Output of a DFT surrogate for known or invented materials (not simulated directly).

Crystal	Theory	Remark	Schottky barrier height for electrons [eV]
Pm-3m ScRh3 (111)/I4/mcm SrS2 (100)	ML-r²SCAN+rVV10 with HSE06 band edges	this method failed a lab check	1.5
P-3m1 PtSe2 (0001)/I41/amd YPO4 (100)	ML-r²SCAN+rVV10 with HSE06 band edges	this method failed a lab check	4.1
Pm-3m Ti3AlC(110) on F-43m SiGe(110)	ML-r²SCAN+rVV10 with HSE06 band edges	this method failed a lab check	0.8
Fm-3m PtIn2 (111)/R-3m RbTmO2 (0001)	ML-r²SCAN+rVV10 with HSE06 band edges	this method failed a lab check; 4f levels left out	4.5